Output of a DFT surrogate for materials that may not exist (not simulated directly).

ML-r²SCAN+rVV10 run on KNaAlGaTe4 [I-4] (remark: without LO-TO splitting) finished: maximum zone-center phonon frequency (no LO-TO splitting) = 309 cm⁻¹
ML-r²SCAN with HSE06 band edges run on MgMoO4 [P2/c], Mo on Mg's site (remark: further charges may be stable) finished: (+1/0) donor level above the valence band = 3.55 eV
ML-r²SCAN+rVV10 with HSE06 band edges run on CdSe(110) (F-43m) with an Ag2BaSnSe4(001) (I222) overlayer finished: valence band offset E_v(Ag2BaSnSe4) − E_v(CdSe) = 1.26 eV
ML-HSE06 run on ordered Mg0.5Zn1.5NI [Pbca] finished: predicted E_g = 3.22 eV
ML-r²SCAN+rVV10 run on H8Ir2C5O [Cm] finished: electron band mass = 1.20 m_0
ML-r²SCAN with hybrid band edges run on a-Y0.6Al0.4O1.09N0.27/4H-SiC insulator-semiconductor interface (remark: a learned potential made the glass; this method failed a lab check) finished: conduction band offset E_c(Y0.6Al0.4O1.09N0.27) − E_c(4H-SiC) = 0.32 eV
ML-HSE06 + SOC run on In0.5625Ga0.4375As/GaSb on GaSb(001) (remark: this method failed a lab check) finished: conduction band offset E_c(GaSb) − E_c(In0.5625Ga0.4375As) = 0.83 eV
ML-r²SCAN with HSE06 band edges run on Rh2P on 3C-SiC(001) (remark: this method failed a lab check) finished: barrier height Φ_Bn = 0.62 eV
ML-r2SCAN run on Al2Sn3Ga8 [I-4] finished: predicted E_g = 0.00 eV
ML-r2SCAN run on TaPdGa [F-43m], neutral Pd vacancy (V_Pd), Pd-rich regime finished: E_form = 3.56 eV
ML-r2SCAN run on Ta6Al4In3Bi3O30 [P2_1/c] finished: elastic shear modulus = 97 GPa
ML-r2SCAN run on Nb9PO25 [P31m], (10-12) surface finished: ionization potential (IP) = 7.16 eV
ML-r2SCAN run on La2Cu3ZnAl4 [P-4m2] finished: predicted E_g = 0.00 eV
ML-r²SCAN+rVV10 run on K2RbBiTe3(101) [Pnma] finished: ionization potential (IP) = 4.12 eV
ML-r²SCAN+rVV10 run on ordered Na1.2Li0.8MgF4 [I4/mmm] finished: hole effective mass = 7.8 m_0
ML-r²SCAN+rVV10 with HSE06 band edges run on Re(0001) on top of Sb2O3(100) finished: barrier height Φ_Bn = 1.18 eV